Machine-learning estimates, not calculations

Formula & Theory & Remark & Result \\
\hline
Ta₂C (0001) deposited on 4H SiC (0001)A & ML-r2SCAN+rVV10 & this method failed a lab check: work of separation & interface separation energy 5.39 J/m² \\
MgS (100) deposited on Ba₃GeO (010) & ML-r2SCAN+rVV10 & - & interface separation energy 0.77 J/m² \\
Ti₂N (110) deposited on Pd₂B (101) & ML-r2SCAN+rVV10 & - & interface separation energy 4.42 J/m² \\
Al (100) deposited on hexagonal La (0001) & ML-r2SCAN+rVV10 & - & interface separation energy 2.25 J/m² \\
Al (110) deposited on V₈N (100) & ML-r2SCAN+rVV10 & - & interface separation energy 3.87 J/m² \\
Rb₂S₃ (100) deposited on ZnTe (110) & ML-r2SCAN+rVV10 & - & interface separation energy 0.57 J/m² \\
Sc₃InN (100) deposited on YB₂ (101̄1) & ML-r2SCAN+rVV10 & - & interface separation energy 2.45 J/m² \\
Cu₂GeTe₃ (010) deposited on Mo₃B₂ (201) & ML-r2SCAN+rVV10 & - & interface separation energy 2.22 J/m² \\
Mg₂SiO₄ (100) deposited on Si₂N₂O (010) & ML-r2SCAN+rVV10 & - & interface separation energy 2.54 J/m² \\
Fddd SrN6(011) on F-43m TiPtGe(110) & ML-r2SCAN+rVV10 & - & interface separation energy 1.23 J/m² \\
Im-3m Mo(110) on Pm-3m TbZn(110) & ML-r2SCAN+rVV10 & - & interface separation energy 3.49 J/m² \\
Nb₃B₄ (001) deposited on Ta₂O₅ (100) & ML-r2SCAN+rVV10 & this method failed a lab check: work of separation & interface separation energy 2.45 J/m² \\
Pd (001) on WSi₂ (101) (molybdenum disilicide structure) & ML-r2SCAN+rVV10 & this method has passed no lab check, and failed one on pairs that react & work of interfacial separation per unit area 4.3 J/m² \\
NbGe₂ (101̄0) deposited on HfSi (001) & ML-r2SCAN+rVV10 & - & interface separation energy 2.89 J/m² \\
Ba(110) on Zr-ended SrZrO3(010) (orthorhombic perovskite structure) & ML-r2SCAN+rVV10 & this method failed a lab check: a work of adhesion's change between two substrates & work of interfacial separation per unit area 1.31 J/m² \\
NiAl (110) on Si-terminated Mo₅Si₃ (110) (W5Si3 structure) & ML-r2SCAN+rVV10 & this method has passed no lab check, and failed one on pairs that react & work of interfacial separation per unit area 2.85 J/m² \\
Pm-3m LiTl(110) on I4/mmm MoSi2(001) & ML-r2SCAN+rVV10 & - & interface separation energy 1.67 J/m² \\
VTc (110) deposited on Zr₂Ni (101) & ML-r2SCAN+rVV10 & - & interface separation energy 4.16 J/m² \\
Na (110) deposited on YB₄ (001) & ML-r2SCAN+rVV10 & - & interface separation energy 2.26 J/m² \\
P-6m2 WC(10-11) on P-62m Pd2Si(11-21) & ML-r2SCAN+rVV10 & - & interface separation energy 3.35 J/m² \\
P4/mmm FePt(100) on R-3m Y2C(0001) & ML-r2SCAN+rVV10 & - & interface separation energy 3.6 J/m² \\
Ta₂N (0001) deposited on GeF₂ (101) & ML-r2SCAN+rVV10 & this method failed a lab check: work of separation & interface separation energy 2.55 J/m² \\
As (0001) deposited on CuSe₂ (101) & ML-r2SCAN+rVV10 & - & interface separation energy 0.36 J/m² \\
I4/mcm CuAl2(110) on Fm-3m Cu(110) & ML-r2SCAN+rVV10 & - & interface separation energy 3.08 J/m² \\
Ru (0001) deposited on SnO₂ (110) & ML-r2SCAN+rVV10 & this method failed a lab check: work of separation & interface separation energy 1.95 J/m² \\
Bi₂OS₂ (001) deposited on SnO (001) & ML-r2SCAN+rVV10 & - & interface separation energy 0.45 J/m² \\
P6222 TaGe2(10-10) on Cmcm NiB(010) & ML-r2SCAN+rVV10 & - & interface separation energy 2.62 J/m² \\
Sr (001) on YB-terminated YB₂ (112̄1) (aluminium diboride structure) & ML-r2SCAN+rVV10 & this method has passed no lab check, and failed one on pairs that react & work of interfacial separation per unit area 1.59 J/m² \\
MnIr (112) deposited on CdF₂ (110) & ML-r2SCAN+rVV10 & this method failed a lab check: work of separation & interface separation energy 1.88 J/m² \\
TiC (100) deposited on BaO (100) & ML-r2SCAN+rVV10 & this method failed a lab check: work of separation & interface separation energy 0.79 J/m² \\
K₃OI (110) deposited on CuCl (110) & ML-r2SCAN+rVV10 & - & interface separation energy 0.4 J/m² \\
Pt₂Si (101) deposited on MgB₂ (101̄0) & ML-r2SCAN+rVV10 & - & interface separation energy 3.02 J/m² \\